Rough figures, taken from calculations and perturbed at random

Q: What does approximate HSE06 give for Mg at a Ga site paired with N in place of one O atom in β-Ga2O3?
A: The binding energy (positive if they attract) (Mg_Ga(-1) + N_O(+4) → Mg_Ga–N_O(+3)) is 1.96 eV.

Task: estimate the approximate HSE06 result for the first-neighbour pair formed by Hf at a site normally held by Al and substitutional N on the O site in θ-Al2O3.
Answer: stabilization energy of the pair in Hf_Al(+1) + N_O(-1) → Hf_Al–N_O(0) 1.14 eV

Q: What does approximate HSE06 give for a complex of rhenium replacing a molybdenum atom and selenium replacing a sulfur atom in 2H-MoS2 (remark: the donor level of Re_Mo is probably too deep)?
A: The fixed-charge binding energy for Re_Mo(0) + Se_S(0) + e⁻ → Re_Mo–Se_S(-1) is 0.18 eV.

Q: What does approximate HSE06 give for the V_O defect paired with the Ga-on-Hf substitution at nearest-neighbour distance in Hf0.5Zr0.5O2 in hafnia's polar orthorhombic form, with Hf and Zr in alternate (001) planes?
A: The binding energy (positive if they attract) (Fermi level at mid-gap) is 1.08 eV.

Task: estimate the approximate HSE06 result for C on O's site next to La on Hf's site in baddeleyite-type HfO2.
Answer: binding energy, neutral complex from neutral partners 3.1 eV

Q: What does approximate HSE06 give for the S_P-V_In complex in zinc-blende InP (remark: S_P–v_In can rearrange into a lower defect)?
A: The (-1/-2) level measured from the valence band maximum is 0.46 eV.

Task: estimate the approximate HSE06 result for F on O's site next to Ti on Hf's site in zircon-type HfSiO4.
Answer: energy of the -1/-3 transition above the valence band top 6.67 eV

Q: What does approximate HSE06 give for substitutional Hf on the Y site adjacent to a vacancy left by a missing O atom in bixbyite Y2O3?
A: The (0/-1) level measured from the valence band maximum is 5.24 eV.

Task: estimate the approximate HSE06 result for a complex of Zn occupying one Si site and a single Zn atom replacing Si at nearest-neighbour separation in diamond cubic Si.
Answer: binding energy (positive if they attract) (between neutral defects) 1.37 eV

Task: estimate the approximate HSE06 result for the Ge_C-Ge_C pair in diamond.
Answer: association energy for Ge_C(0) + Ge_C(0) + h⁺ → Ge_C–Ge_C(+1) -2.53 eV

Q: What does approximate r2SCAN give for substitutional Ta on the Co sublattice diffusing with a Co vacancy in CoSi2 (fluorite-type)?
A: The hopping barrier for long-range diffusion (in all three dimensions) is 2.9 eV.

Q: What does approximate HSE06 give for the Si-on-N substitution immediately neighbouring Ge at a site normally held by Si in β-Si3N4 (remark: Ge_Si–Si_N(+1) can rearrange into a lower defect; the host may rearrange around Ge_Si–Si_N(+1); Ge_Si–Si_N can rearrange into a lower defect)?
A: The location of ε(+1/-1) above the valence band edge is 2.09 eV.

Task: estimate the approximate HSE06 result for a complex of a F interstitial and interstitial H in α-quartz SiO2 (remark: F_i can rearrange into a lower defect).
Answer: binding energy (attraction positive) for F_i(-1) + H_i(-1) → F_i–H_i(-2) -0.76 eV

Q: What does approximate HSE06 give for the first-neighbour pair formed by substitutional Cl on the C site and a single Sc atom replacing Si in 4H-SiC in P63mc?
A: The binding energy (positive if they attract) (Cl_C(+1) + Sc_Si(-1) → Cl_C–Sc_Si(0)) is 1.73 eV.

Q: What does approximate r2SCAN give for the 0 state of interstitial Mo in zinc-blende GaP (remark: If the spin changes on the way, to 4 unpaired electrons, the barrier in r2SCAN could be as low as 1.72 eV; If the spin changes on the way, to 4 unpaired electrons, the barrier in HSE06 could be as low as 1.74 eV; If the spin changes on the way, to 2 unpaired electrons, the barrier in r2SCAN in the smaller cell could be as low as 2.10 eV)?
A: The migration barrier (in all three dimensions) is 2.42 eV.

Q: What does approximate r²SCAN give for vacancy-mediated vanadium diffusion on the Ir sublattice in Ir?
A: The migration energy (Em) for three-dimensional transport is 2.34 eV.

Task: estimate the approximate HSE06 result for the Al_Ga-Li_Zn pair in crystalline InGaZnO4, with Ga and Zn ordered in rows.
Answer: binding energy of the complex formed via Al_Ga(0) + Li_Zn(0) → Al_Ga–Li_Zn(0) 0.35 eV

Q: What does approximate r2SCAN give for As_Si + V_Si complex in fluorite-type NiSi2?
A: The long-range migration barrier (in all three dimensions) is 1.7 eV.

Q: What does approximate HSE06 give for the Mg-on-Zr substitution in the first coordination shell of the Cl-on-O substitution in monoclinic ZrO2?
A: The binding energy, neutral complex from neutral partners is 4.66 eV.

Q: What does approximate HSE06 give for substitutional Li on the Al sublattice paired with a Sc_Al substitution in wurtzite AlN?
A: The binding energy in the neutral charge state is -0.17 eV.

Q: What does approximate HSE06 give for a H interstitial beside substitutional N on the Te sublattice in zinc-blende ZnTe?
A: The pair binding energy (N_Te(-1) + H_i(+1) → N_Te–H_i(0)) is 2.33 eV.

Q: What does approximate r2SCAN give for the +2 state of Zn in interstitial configuration in bulk 2H-WSe2?
A: The migration barrier (within the (0 0 1) plane) is 0.57 eV.

Q: What does approximate HSE06 give for the nearest-neighbour configuration of a single Cd atom replacing Ga and Be substituting for Ga in wurtzite GaN?
A: The -1/-2 level below the conduction band minimum is 2.45 eV.

Q: What does approximate HSE06 give for a complex of the As_Ga substitutional defect and O occupying one As site at nearest-neighbour separation in zinc-blende GaAs in F-43m?
A: The charge-neutral pair binding energy is 1.36 eV.